A fitted model's guesses for known or invented materials (not simulated directly).

When CuCa2F6 in P42/mnm is calculated with ML-r2SCAN shifted to the HSE06 gap, the η<sub>max</sub> of an ideal 0.5 μm thick solar cell (direct transitions only) is 0.1 %.

We ran ML-r2SCAN shifted to the HSE06 gap on Sr(AsF<sub>6</sub>)Br in R3m and found that its η<sub>max</sub> of an ideal 0.5 μm thick solar cell (direct transitions only) is 0.0 %.

We ran ML-r2SCAN shifted to the HSE06 gap + SOC on Bi<sub>4</sub>Al<sub>2</sub>S<sub>9</sub> in P-3c1 and found that its η<sub>max</sub> of an ideal 0.5 μm thick solar cell (direct transitions only) is 19.3 %.

We ran ML-r2SCAN shifted to the HSE06 gap on Cs<sub>5</sub>SbS<sub>4</sub>Cl<sub>2</sub> in Amm2 and found that its η<sub>max</sub> of an ideal 0.5 μm thick solar cell (direct transitions only) is 0.3 %.

When C10H4Cl5NO2S in P-1 is calculated with ML-r2SCAN+rVV10 shifted to the HSE06 gap, the η<sub>max</sub> of an ideal 0.5 μm thick solar cell (direct transitions only) is 1.0 %.

When InSe<sub>2</sub> in C2/m is calculated with ML-r2SCAN shifted to the HSE06 gap, the η<sub>max</sub> of an ideal 0.5 μm thick solar cell (direct transitions only) is 18.3 %.

When Tl<sub>2</sub>Sn<sub>2</sub>O<sub>3</sub> in C2/c is calculated with ML-r2SCAN+rVV10 shifted to the HSE06 gap, the η<sub>max</sub> of an ideal 0.5 μm thick solar cell (direct transitions only) is 17.4 %.

We ran ML-r2SCAN+U shifted to the HSE06 gap on MgMnTi<sub>2</sub>O<sub>6</sub> in R3 and found that its η<sub>max</sub> of an ideal 0.5 μm thick solar cell (direct transitions only) is 1.0 %.

We ran ML-r2SCAN+rVV10 shifted to the HSE06 gap on LaIF<sub>2</sub> in C2/m and found that its η<sub>max</sub> of an ideal 0.5 μm thick solar cell (direct transitions only) is 0.0 %.

We ran ML-r2SCAN+rVV10 shifted to the HSE06 gap on Re<sub>5</sub>H<sub>24</sub>C<sub>17</sub>N<sub>18</sub>O<sub>4</sub> in P-1 and found that its η<sub>max</sub> of an ideal 0.5 μm thick solar cell (direct transitions only) is 6.2 %.

When Cs<sub>8</sub>Ca<sub>3</sub>Cd<sub>3</sub>Br<sub>12</sub>Cl<sub>8</sub> in P1 is calculated with ML-r2SCAN+rVV10 shifted to the HSE06 gap, the η<sub>max</sub> of an ideal 0.5 μm thick solar cell (direct transitions only) is 0.0 %.

We ran ML-r2SCAN shifted to the HSE06 gap on La<sub>2</sub>AgPH<sub>2</sub>BrCl in P-3m1 and found that its η<sub>max</sub> of an ideal 0.5 μm thick solar cell (direct transitions only) is 9.3 %.